Surrogate-model predictions

{"formula": "TaNi₂(001)/Ag₃Sn(001) stack", "xc": "ML-predicted r2SCAN+rVV10", "work of separation W_sep [J m-2]": 3.1}